Neural-network predictions for known or invented materials (not calculations)

Within ML-r²SCAN+rVV10, BL LiAlP2S6 (remark: this method failed a lab check) is found to have a work of separation W_sep of 0.230 J/m2.